Surrogate-model predictions

Within surrogate r2SCAN, Sn in interstitial configuration in the +2 charge state in Cu2O [Pn-3m] (cuprite) is found to have an energy barrier for diffusion (excluding formation) of 0.77 eV. Within ML-HSE06, Re migration by the vacancy mechanism in AlN [P63mc] (wurtzite, on Al's site, paired with a vacancy of Al, charge +1) is found to have an activation energy for migration of 3.25 eV. Cl hopping via vacancies in Ge [Fd-3m] (diamond-cubic, on Ge's site, paired with a vacancy of Ge, charge -1) was studied in ML-predicted r2SCAN, where its migration barrier equals 1.6 eV. Within estimated r2SCAN, the +1 state of the Co interstitial in 3C-SiC is found to have a kinetic barrier to long-range diffusion of 2.77 eV. Within ML-r2SCAN, the interstitial Se atom carrying total charge -2 in GaN [P63mc] (wurtzite) is found to have a migration barrier of 1.38 eV. Ru on the N site paired with a N vacancy in TiN (rock-salt) was studied in estimated r2SCAN, where its activation energy for migration equals 3.76 eV. Sb migration by the interstitial mechanism in Al2O3 [R-3c] (corundum, charge +1) was studied in estimated r2SCAN, where its energy barrier for diffusion (excluding formation) equals 2.12 eV. Within ML-predicted HSE06, the Pt interstitial in charge state +2 in zinc-blende CdTe is found to have an energy barrier for diffusion (excluding formation) of 0.88 eV. Within estimated r2SCAN, Y_int carrying total charge +1 in CaF2 (fluorite-type) is found to have a long-range migration barrier of 1.7 eV. Within ML-estimated r2SCAN, P on Zn moving with a neighbouring V_Zn, q = +1 in wurtzite ZnO is found to have an activation energy for migration of 2.88 eV. Within estimated r2SCAN, interstitially diffusing La in charge state +3 in YOF [R-3m] (rhombohedral) is found to have a long-range migration barrier of 2.33 eV. As in interstitial configuration with charge 0 in ZnTe [F-43m] (zinc-blende) was studied in ML-estimated r2SCAN, where its migration barrier equals 0.39 eV. Within estimated HSE06, the -1 state of Ni substituting Mg and migrating via a Mg vacancy in MgO (rock-salt) is found to have a migration barrier of 2.09 eV. Zn-site Mn with an adjacent Zn vacancy [-2] in zinc-blende ZnSe was studied in ML-r2SCAN, where its kinetic barrier to long-range diffusion equals 1.32 eV. Zr migration by the interstitial mechanism in La2O3 [P-3m1] (hexagonal, charge 0) was studied in estimated HSE06, where its migration enthalpy equals 1.16 eV. Within surrogate r2SCAN, the -2 state of W on the Y site paired with a Y vacancy in Y2O3 [Ia-3] (bixbyite) is found to have a hopping barrier for long-range diffusion of 3.15 eV. Ni substituting Zr and migrating via a Zr vacancy carrying total charge -2 in ZrO2 [P21/c] (monoclinic) was studied in surrogate r2SCAN, where its migration barrier equals 3.15 eV. Zn on interstitial sites [0] in ZrSiO4 (zircon-type) was studied in ML-r2SCAN, where its hopping barrier for long-range diffusion equals 0.34 eV. Within ML-predicted r2SCAN, the Nb_Ir-V_Ir pair in Ir (fcc) is found to have an activation energy for migration of 2.47 eV. Ga on interstitial sites in charge state +1 in TiO2 [I41/amd] (anatase) was studied in estimated HSE06, where its energy barrier for diffusion (excluding formation) equals 0.96 eV. Within ML-r2SCAN, the -1 state of C on interstitial sites in silicon is found to have a migration barrier of 0.47 eV. Within surrogate r2SCAN, the +2 state of Co atom at an interstitial site in rhombohedral LaAlO3 is found to have an energy barrier for diffusion (excluding formation) of 2.32 eV. Vanadium diffusing interstitially in gallium phosphide [F-43m] (zinc-blende, q=0) was studied in ML-predicted DFT-r2SCAN, where its migration barrier equals 1.12 eV. Within estimated r2SCAN, the 0 state of mobile interstitial Pt in BeO [P63mc] (wurtzite) is found to have an energy barrier for diffusion (excluding formation) of 0.9 eV. Diffusion of interstitial vanadium in bixbyite scandium oxide [Ia-3] (neutral charge state) was studied in ML-r2SCAN meta-GGA, where its migration barrier equals 1.8 eV. P on interstitial sites, q = -1 in bulk 2H-MoS2 was studied in ML-estimated r2SCAN, where its hopping barrier for long-range diffusion equals 1.03 eV. Within ML-predicted HSE06, He(i) carrying total charge 0 in Ga2O3 (β-phase) is found to have an activation energy for migration of 0.55 eV. O in interstitial configuration in charge state 0 in GaAs [F-43m] (zinc-blende) was studied in surrogate r2SCAN, where its migration barrier equals 1.91 eV. Br migration by the vacancy mechanism in HfO2 [Pca21] (polar orthorhombic, on O's site, paired with a vacancy of O, charge +3) was studied in ML-r2SCAN, where its rate-limiting migration barrier equals 1.81 eV. Within ML-predicted r2SCAN, the Sn_Pt–V_Pt complex in Pt (fcc) is found to have a kinetic barrier to long-range diffusion of 1.44 eV. Interstitial vanadium diffusion in α-quartz germanium(IV) oxide [P3121] (+3 charge state) was studied in ML-estimated HSE06 hybrid DFT, where its migration barrier equals 0.89 eV. Al_i with charge -1 in HfSiO4 [I41/amd] (zircon-type) was studied in surrogate r2SCAN, where its energy barrier for diffusion (excluding formation) equals 1.07 eV.